crystal & method & remark & result \\
\hline
Al0.75Ga0.25As/InAs0.625P0.375 on GaAs0.9375Sb0.0625(001) & ML-HSE06 with spin–orbit coupling & this method failed a lab check & barrier height for holes going from Al$_{0.75}$Ga$_{0.25}$As to InAs$_{0.625}$P$_{0.375}$ -0.51 eV \\
In$_{x}$Ga$_{1-x}$As (x = 0.5)–Hg$_{x}$Mg$_{1-x}$Se (x = 0.1875) heterointerface, coherently strained to (001)-oriented InP & ML-HSE06 with spin–orbit coupling & this method failed a lab check & barrier height for holes going from In$_{0.5}$Ga$_{0.5}$As to Hg$_{0.1875}$Mg$_{0.8125}$Se 1.26 eV \\
In$_{0.8125}$Ga$_{0.1875}$As$_{0.0625}$P$_{0.9375}$–Hg$_{0.3125}$Zn$_{0.25}$Cd$_{0.4375}$S heterointerface, coherently strained to (001)-oriented In$_{0.25}$Al$_{0.75}$As & ML-HSE06 with spin–orbit coupling & this method failed a lab check & barrier height for holes going from In$_{0.8125}$Ga$_{0.1875}$As$_{0.0625}$P$_{0.9375}$ to Hg$_{0.3125}$Zn$_{0.25}$Cd$_{0.4375}$S 0.67 eV \\
Si0.375Ge0.625/In0.0625Ga0.9375As0.875P0.125 on GaAs(110) & ML-HSE06 with spin–orbit coupling & this method failed a lab check & barrier height for holes going from Si$_{0.375}$Ge$_{0.625}$ to In$_{0.0625}$Ga$_{0.9375}$As$_{0.875}$P$_{0.125}$ 0.36 eV \\
In$_{0.125}$Al$_{0.8125}$Ga$_{0.0625}$As$_{0.6875}$P$_{0.3125}$–ZnS heterointerface, coherently strained to (001)-oriented GaAs & ML-HSE06 with spin–orbit coupling & this method failed a lab check & barrier height for holes going from In$_{0.125}$Al$_{0.8125}$Ga$_{0.0625}$As$_{0.6875}$P$_{0.3125}$ to ZnS 0.89 eV \\
In$_{0.0625}$Al$_{0.5}$Ga$_{0.4375}$As–AlAs heterointerface, coherently strained to (001)-oriented InP & ML-HSE06 with spin–orbit coupling & this method failed a lab check & barrier height for holes going from In$_{0.0625}$Al$_{0.5}$Ga$_{0.4375}$As to AlAs 0.28 eV \\
CdSe$_{1-x}$Te$_{x}$ (x = 0.6875)–InSb heterointerface, coherently strained to (110)-oriented InSb & ML-HSE06 with spin–orbit coupling & this method failed a lab check & barrier height for holes going from CdSe$_{0.3125}$Te$_{0.6875}$ to InSb -0.80 eV \\
In$_{0.0625}$Al$_{0.5625}$Ga$_{0.375}$As–Zn$_{0.5625}$Mg$_{0.4375}$S$_{0.1875}$Se$_{0.8125}$ heterointerface, coherently strained to (001)-oriented Zn$_{0.6875}$Cd$_{0.3125}$Se & ML-HSE06 with spin–orbit coupling & this method failed a lab check & barrier height for holes going from In$_{0.0625}$Al$_{0.5625}$Ga$_{0.375}$As to Zn$_{0.5625}$Mg$_{0.4375}$S$_{0.1875}$Se$_{0.8125}$ 1.18 eV \\
Si$_{1-x}$Ge$_{x}$ (x = 0.625)–Si$_{1-x}$Ge$_{x}$ (x = 0.125) heterointerface, coherently strained to (110)-oriented Si$_{0.5}$Ge$_{0.5}$ & ML-HSE06 with spin–orbit coupling & this method failed a lab check & barrier height for holes going from Si$_{0.375}$Ge$_{0.625}$ to Si$_{0.875}$Ge$_{0.125}$ 0.36 eV \\
In$_{x}$Ga$_{1-x}$As (x = 0.0625)–Al$_{x}$Ga$_{1-x}$As (x = 0.8125) heterointerface, coherently strained to (001)-oriented Si & ML-HSE06 with spin–orbit coupling & this method failed a lab check & barrier height for holes going from In$_{0.0625}$Ga$_{0.9375}$As to Al$_{0.8125}$Ga$_{0.1875}$As 0.51 eV \\
In$_{0.9375}$Ga$_{0.0625}$As$_{0.5}$P$_{0.5}$–GaAs$_{1-x}$Sb$_{x}$ (x = 0.9375) heterointerface, coherently strained to (001)-oriented InP & ML-HSE06 with spin–orbit coupling & this method failed a lab check & barrier height for holes going from In$_{0.9375}$Ga$_{0.0625}$As$_{0.5}$P$_{0.5}$ to GaAs$_{0.0625}$Sb$_{0.9375}$ -0.93 eV \\
In$_{0.25}$Al$_{0.3125}$Ga$_{0.4375}$As–In$_{0.5}$Al$_{0.4375}$Ga$_{0.0625}$P heterointerface, coherently strained to (001)-oriented GaAs & ML-HSE06 with spin–orbit coupling & this method failed a lab check & barrier height for holes going from In$_{0.25}$Al$_{0.3125}$Ga$_{0.4375}$As to In$_{0.5}$Al$_{0.4375}$Ga$_{0.0625}$P 0.67 eV \\
InAs$_{1-x}$Sb$_{x}$ (x = 0.125)–Hg$_{0.6875}$Mg$_{0.3125}$Se$_{0.8125}$Te$_{0.1875}$ heterointerface, coherently strained to (001)-oriented GaSb & ML-HSE06 with spin–orbit coupling & this method failed a lab check & barrier height for holes going from InAs$_{0.875}$Sb$_{0.125}$ to Hg$_{0.6875}$Mg$_{0.3125}$Se$_{0.8125}$Te$_{0.1875}$ 0.44 eV \\
In0.0625Al0.625Ga0.3125Sb/Al0.8125Ga0.1875As on GaAs(001) & ML-HSE06 with spin–orbit coupling & this method failed a lab check & barrier height for holes going from In$_{0.0625}$Al$_{0.625}$Ga$_{0.3125}$Sb to Al$_{0.8125}$Ga$_{0.1875}$As 1.41 eV \\
GaAs$_{1-x}$Sb$_{x}$ (x = 0.3125)–Al$_{0.8125}$Ga$_{0.1875}$As$_{0.9375}$P$_{0.0625}$ heterointerface, coherently strained to (001)-oriented GaAs & ML-HSE06 with spin–orbit coupling & this method failed a lab check & barrier height for holes going from GaAs$_{0.6875}$Sb$_{0.3125}$ to Al$_{0.8125}$Ga$_{0.1875}$As$_{0.9375}$P$_{0.0625}$ 0.99 eV \\
In$_{x}$Al$_{1-x}$As (x = 0.875)–InAs$_{1-x}$Sb$_{x}$ (x = 0.1875) heterointerface, coherently strained to (110)-oriented InAs$_{0.5625}$Sb$_{0.4375}$ & ML-HSE06 with spin–orbit coupling & this method failed a lab check & barrier height for holes going from In$_{0.875}$Al$_{0.125}$As to InAs$_{0.8125}$Sb$_{0.1875}$ -0.13 eV \\
InAs0.8125P0.1875/Hg0.375Zn0.3125Cd0.3125S on InAs(001) & ML-HSE06 with spin–orbit coupling & this method failed a lab check & barrier height for holes going from InAs$_{0.8125}$P$_{0.1875}$ to Hg$_{0.375}$Zn$_{0.3125}$Cd$_{0.3125}$S 0.61 eV \\
In$_{0.75}$Al$_{0.25}$As$_{0.3125}$P$_{0.125}$Sb$_{0.5625}$–In$_{0.25}$Al$_{0.75}$As$_{0.5}$Sb$_{0.5}$ heterointerface, coherently strained to (001)-oriented InP & ML-HSE06 with spin–orbit coupling & this method failed a lab check & barrier height for holes going from In$_{0.75}$Al$_{0.25}$As$_{0.3125}$P$_{0.125}$Sb$_{0.5625}$ to In$_{0.25}$Al$_{0.75}$As$_{0.5}$Sb$_{0.5}$ 0.41 eV \\
In$_{0.75}$Ga$_{0.25}$As$_{0.9375}$Sb$_{0.0625}$–In$_{0.75}$Al$_{0.125}$Ga$_{0.125}$As$_{0.8125}$Sb$_{0.1875}$ heterointerface, coherently strained to (001)-oriented GaSb & ML-HSE06 with spin–orbit coupling & this method failed a lab check & barrier height for holes going from In$_{0.75}$Ga$_{0.25}$As$_{0.9375}$Sb$_{0.0625}$ to In$_{0.75}$Al$_{0.125}$Ga$_{0.125}$As$_{0.8125}$Sb$_{0.1875}$ 0.00 eV \\
Si$_{1-x}$Ge$_{x}$ (x = 0.78125)–Si$_{1-x}$Ge$_{x}$ (x = 0.59375) heterointerface, coherently strained to (001)-oriented Si$_{0.75}$Ge$_{0.25}$ & ML-HSE06 with spin–orbit coupling & this method failed a lab check & barrier height for holes going from Si$_{0.21875}$Ge$_{0.78125}$ to Si$_{0.40625}$Ge$_{0.59375}$ 0.20 eV \\
Al$_{0.125}$Ga$_{0.875}$As$_{0.375}$Sb$_{0.625}$–Al$_{0.125}$Ga$_{0.875}$As$_{0.5625}$Sb$_{0.4375}$ heterointerface, coherently strained to (110)-oriented Ge & ML-HSE06 with spin–orbit coupling & this method failed a lab check & barrier height for holes going from Al$_{0.125}$Ga$_{0.875}$As$_{0.375}$Sb$_{0.625}$ to Al$_{0.125}$Ga$_{0.875}$As$_{0.5625}$Sb$_{0.4375}$ 0.22 eV \\
In$_{x}$Al$_{1-x}$P (x = 0.5)–AlAs$_{0.8125}$P$_{0.125}$Sb$_{0.0625}$ heterointerface, coherently strained to (110)-oriented Ge & ML-HSE06 with spin–orbit coupling & this method failed a lab check & barrier height for holes going from In$_{0.5}$Al$_{0.5}$P to AlAs$_{0.8125}$P$_{0.125}$Sb$_{0.0625}$ -0.33 eV \\
Si$_{0.8125}$Ge$_{0.0625}$Sn$_{0.125}$–Si$_{1-x}$Ge$_{x}$ (x = 0.53125) heterointerface, coherently strained to (001)-oriented Si$_{0.4375}$Ge$_{0.5625}$ & ML-HSE06 with spin–orbit coupling & this method failed a lab check & barrier height for holes going from Si$_{0.8125}$Ge$_{0.0625}$Sn$_{0.125}$ to Si$_{0.46875}$Ge$_{0.53125}$ -0.02 eV \\
ZnTe–MgSe$_{1-x}$Te$_{x}$ (x = 0.25) heterointerface, coherently strained to (001)-oriented InAs$_{0.9375}$Sb$_{0.0625}$ & ML-HSE06 with spin–orbit coupling & this method failed a lab check & barrier height for holes going from ZnTe to MgSe$_{0.75}$Te$_{0.25}$ 1.17 eV \\